# A fitted model's guesses for possibly hypothetical materials

Fm-3m BaS(100) on P-43m Cu3TaS4(100), fit 2 / ML-r²SCAN+rVV10 with HSE06 band edges / ΔEv (BaS relative to Cu3TaS4): 0.36 eV
Li9C20O30 (C2/m), (001) surface plane / ML-RPBE / RPBE-calculated oxygen adsorption energy ΔE_O*: 2.68 eV
Zr in Al at 400 K / ML-r2SCAN / free energy change per solute atom on segregation from the bulk to grain boundaries: -0.47 eV
Pb2BPN4 (Pc) / ML-r²SCAN+rVV10 / average electron effective mass: 0.47 m0
As in Ni at 400 K / ML-r2SCAN / free energy change per solute atom on segregation from the bulk to grain boundaries: -0.67 eV
amorphous SiO2/HfO2 with an oxide layer of 75% Ti and 25% P / ML-r2SCAN (remark: a learned potential made the glass; this method failed a lab check; the HfO2 is largely crystalline) / threshold voltage shift ΔVth: -0.207 V
In0.1875Al0.125Ga0.6875Sb–Al0.4375Ga0.5625Sb heterointerface, pseudomorphic on InAs(001) / ML-HSE06 + spin-orbit coupling (remark: this method failed a lab check) / ΔEc (Al0.4375Ga0.5625Sb relative to In0.1875Al0.125Ga0.6875Sb): 0.30 eV
CdInGa2SiP5 (R3), (11-20) surface plane, from the bulk band edges / ML-r2SCAN / ionisation energy: 5.42 eV
K3Tl4Mo2F14 (C2/m) / ML-r²SCAN+U / formation energy from the elements: -2.60 eV atom⁻¹
GaN with a Si0.9Ga0.1O0.43N1.01 overlayer / ML-r²SCAN with hybrid band edges (remark: a learned potential made the glass; this method failed a lab check) / conduction band offset (CBO, Si0.9Ga0.1O0.43N1.01 relative to GaN): 2.36 eV
Rb2ZrCl6 (Fm-3m) / ML-HSE06 / predicted energy band gap: 4.83 eV
ordered LaIn0.2Al0.8 (P4/mmm) / ML-r2SCAN / predicted energy band gap: 0.00 eV
Ti4Au4N3 (P-6m2) / ML-r2SCAN / compression modulus: 188 GPa
amorphous 65.8ZrO2–18.8Al2O3–15.4Ga2O3 (mol%) / ML-r²SCAN+rVV10 (remark: a learned potential made the glass) / per-atom formation energy: -3.20 eV atom⁻¹
KNaSiF6 (Cccm) / ML-r²SCAN and r²SCAN+rVV10 / static dielectric constant: 4.91
Sc2SiO5 (P-1), F incorporated on the O sublattice / ML-HSE06 (remark: further charges may be stable) / (0/−) CTL above the VBM: 5.77 eV
TaN (10-10) (P-6m2) on monoclinic InGa3N4 (010) [wurtzite (11-20)] / ML-r²SCAN+rVV10 with HSE06 band edges (remark: this method failed a lab check) / Schottky barrier Φn: 0.25 eV
CuScO2 (R-3m), N on O's site / ML-r²SCAN with HSE06 band edges (remark: further charges may be stable) / (0/−) CTL above the VBM: 0.68 eV
cubic HfN (100)/cubic Sc3InN (100), coincidence cell 4 / ML-r²SCAN+rVV10 (remark: this method failed a lab check) / W_sep: 2.41 J/m2
GeC (P3m1), (11-20) surface / ML-r2SCAN / ionisation energy: 5.45 eV
Li2SrCeF8 (I-4), Ru on Li's site, in the growth that favours it most / ML-r²SCAN+rVV10 with HSE06 band edges (remark: further charges may be stable) / formation energy ΔEf with the Fermi level at the center of the bandgap: 0.47 eV
K2Cu2TeSe (P21/m), Mg incorporated on the Cu sublattice / an ML model of the study of a defect (r²SCAN, against HSE06's band edges) (remark: further charges may be stable) / defect formation energy E_f (EF at midgap, most favorable chemical potentials): 1.84 eV
BaCdBiF (P4/nmm) / ML-G0W0 with spin-orbit coupling / predicted energy band gap: 0.72 eV
Ir (111)–LiCl (110) interface / ML-r²SCAN+rVV10 with HSE06 band edges / Schottky barrier Φn: 4.38 eV